These calculated values have been blurred a little, so none is exact.

The valence band step from Mo0.5W0.5S2 to WS2 obtained with approximate r2SCAN+rVV10 with HSE06 band edges for the 2D heterostructure Mo0.5W0.5S2/WS2 (remark: this method failed a lab check: barrier for holes) is 0.57 eV.
Within the approximate HSE06 approximation, the barrier to migration along the (1 0 0) plane for N migration by the vacancy mechanism in ZrO2 (P21/c, monoclinic, on O's site, paired with a vacancy of O, charge +1) takes the value 2.0 eV.
This section concerns interstitial Si diffusion in zinc-blende CdTe (neutral), whose migration energy (E_m) for three-dimensional transport in approximate r²SCAN is 0.4 eV.
Q: What is the approximate r2SCAN+rVV10 with HSE06 band edges valence band step from MgMoO4 to IrP3 for Im-3 IrP3(110) on C2/m MgMoO4(110)? A: 4.8 eV.
As for cubic Cu3TaS4(110)/pyrochlore La2Zr2O7(110), the valence band step from La2Zr2O7 to Cu3TaS4 with approximate r2SCAN+rVV10 with HSE06 band edges comes out at 1.90 eV.
Within the approximate r²SCAN approximation, the segregation free energy at grain boundaries (ΔF_seg) for the Br impurity in Pt at T = 500 K takes the value about -1.15 eV.
Result for the Al0.8125Ga0.1875P/In0.0625Al0.75Ga0.1875As heterojunction (substrate: GaAs(110)), approximate HSE06 with spin–orbit coupling level, conduction band step from Al0.8125Ga0.1875P to In0.0625Al0.75Ga0.1875As: 0.22 eV.
The approximate r²SCAN prediction for the minimum energy found with respect to the nearest pair for charge +1 and defect–defect distance 5.45 Å of the vacancy–Sb complex (V_Si–Sb_Si) in c-Si is 1.05 eV.
The approximate r²SCAN data give the migration energy (E_m) for three-dimensional transport for Br migration by the interstitial mechanism in SrTiO3 (I4/mcm, tetragonal, charge +1) (remark: The lowest form's or the saddle's largest moves, in the smaller cell and then in HSE06, add up to over 0.8 Å, so HSE06's value is less sure) as 1.15 eV.
